Within ML-r2SCAN+rVV10, CsPbCl3(100) (Pm-3m) grown on LiI(110) (Fm-3m) (remark: this method failed a lab check) is found to have an ideal work of separation of 0.38 J/m2.

Within ML-r2SCAN+rVV10, TmN(100) (Fm-3m) grown on CeO2(111) (Fm-3m) (remark: this method failed a lab check) is found to have an ideal work of separation of 1.18 J/m2.

BaHCl(001) (P4/nmm) grown on SrCN2(01-12) (R-3m) was studied in ML-r2SCAN+rVV10 (remark: this method failed a lab check), where its ideal work of separation equals 0.41 J/m2.

Fm-3m MgO(100) on Pca21 Bi2MoO6(110) was studied in ML-r2SCAN+rVV10 (remark: this method failed a lab check), where its ideal work of separation equals 0.60 J/m2.

Within ML-r2SCAN+rVV10, Pm-3m ScRh3(111) on Fd-3m Ge(110), fit 3 (remark: this method failed a lab check) is found to have an ideal work of separation of 3.35 J/m2.

Within ML-r2SCAN+rVV10, HfRu(111) (Pm-3m) grown on Mg2Si(111) (Fm-3m) (remark: this method failed a lab check) is found to have an ideal work of separation of 3.06 J/m2.

CaCN2(01-12) (R-3m) grown on WC(11-20) (P-6m2), fit 2 was studied in ML-r2SCAN+rVV10 (remark: this method failed a lab check), where its ideal work of separation equals 1.61 J/m2.

Within ML-r2SCAN+rVV10, Pnma IrSi(101) on F-43m InP(110) (remark: this method failed a lab check) is found to have an ideal work of separation of 1.70 J/m2.

Fe3Al2Si4(001) (Cmcm) grown on Cu(110) (Fm-3m), fit 2 was studied in ML-r2SCAN+rVV10 (remark: this method failed a lab check), where its ideal work of separation equals 3.53 J/m2.

Sr2ZnN2(001) (I4/mmm) grown on SiSe2(010) (Ibam) was studied in ML-r2SCAN+rVV10 (remark: this method failed a lab check), where its ideal work of separation equals 0.47 J/m2.

Within ML-r2SCAN+rVV10, Fm-3m YP(100) on P21/c NdS2(100) (remark: this method failed a lab check) is found to have an ideal work of separation of 0.84 J/m2.

Within ML-r2SCAN+rVV10, LuPd(110) (Pm-3m) grown on SiO2(10-10) (P3221) (remark: this method failed a lab check) is found to have an ideal work of separation of 3.18 J/m2.

Within ML-r2SCAN+rVV10, Pm-3m BaZrO3(100) on Fd-3m MgAl2O4(110) (remark: this method failed a lab check) is found to have an ideal work of separation of 1.69 J/m2.

Zr5Te4(100) (I4/m) grown on CuInSe2(110) (I-42d) was studied in ML-r2SCAN+rVV10 (remark: this method failed a lab check), where its ideal work of separation equals 0.56 J/m2.

Within ML-r2SCAN+rVV10, ZrO2(001) (P42/nmc) grown on BaSe3(001) (P-421m) (remark: this method failed a lab check) is found to have an ideal work of separation of 0.54 J/m2.

Ag3PS4(010) (Pmn21) grown on Ag2SiTe3(010) (Imm2) was studied in ML-r2SCAN+rVV10 (remark: this method failed a lab check), where its ideal work of separation equals 0.33 J/m2.

Ta5Si3(101) (I4/mcm) grown on PbBrF(001) (P4/nmm) was studied in ML-r2SCAN+rVV10 (remark: this method failed a lab check), where its ideal work of separation equals 0.90 J/m2.

Ag2O(110) (Pn-3m) grown on ZnS(110) (F-43m), fit 2 was studied in ML-r2SCAN+rVV10 (remark: this method failed a lab check), where its ideal work of separation equals 1.01 J/m2.

Within ML-r2SCAN+rVV10, MnPt(001) (P4/mmm) grown on AlSb(110) (F-43m) (remark: this method failed a lab check) is found to have an ideal work of separation of 2.36 J/m2.

KCuO2(010) (Cmcm) grown on Gd2O3(110) (Ia-3) was studied in ML-r2SCAN+rVV10 (remark: this method failed a lab check), where its ideal work of separation equals 0.75 J/m2.

Fm-3m LiI(110) on Fm-3m Na2Se(110), fit 3 was studied in ML-r2SCAN+rVV10 (remark: this method failed a lab check), where its ideal work of separation equals 0.55 J/m2.

Pt3Ge(101) (I4/mcm) grown on Ti3Al(0001) (P63/mmc) was studied in ML-r2SCAN+rVV10 (remark: this method failed a lab check), where its ideal work of separation equals 5.07 J/m2.

Within ML-r2SCAN+rVV10, Pnma BaCO3(001) on I-42d MgSiAs2(001) (remark: this method failed a lab check) is found to have an ideal work of separation of 0.54 J/m2.

Pt2Si3(10-10) (P63/mmc) grown on Hf(0001) (P63/mmc), fit 4 was studied in ML-r2SCAN+rVV10 (remark: this method failed a lab check), where its ideal work of separation equals 3.75 J/m2.

Within ML-r2SCAN+rVV10, I4/mmm Bi2O2Se(101) on I41/a SrWO4(112) (remark: this method failed a lab check) is found to have an ideal work of separation of 0.51 J/m2.

AgCl(100) (Fm-3m) grown on CaF2(110) (Fm-3m), fit 3 was studied in ML-r2SCAN+rVV10 (remark: this method failed a lab check), where its ideal work of separation equals 0.53 J/m2.

Within ML-r2SCAN+rVV10, RhTe(10-10) (P63/mmc) grown on CaAgAs(10-10) (P-62m) (remark: this method failed a lab check) is found to have an ideal work of separation of 1.31 J/m2.

BiS2(10-1) (C2/m) grown on Si(110) (Fd-3m) was studied in ML-r2SCAN+rVV10 (remark: this method failed a lab check), where its ideal work of separation equals 1.96 J/m2.

Pnma IrGe(011) on F-43m CdSe(110) was studied in ML-r2SCAN+rVV10 (remark: this method failed a lab check), where its ideal work of separation equals 0.96 J/m2.

Within ML-r2SCAN+rVV10, WO3(001) (P4/nmm) grown on AlSb(110) (F-43m) (remark: this method failed a lab check) is found to have an ideal work of separation of 1.03 J/m2.

Be(0001) (P63/mmc) grown on TiS2(0001) (P-3m1) was studied in ML-r2SCAN+rVV10 (remark: this method failed a lab check), where its ideal work of separation equals 0.68 J/m2.

Si2N2O(010) (Cmc21) grown on Sc2Si2O7(110) (C2/m) was studied in ML-r2SCAN+rVV10 (remark: this method failed a lab check), where its ideal work of separation equals 2.16 J/m2.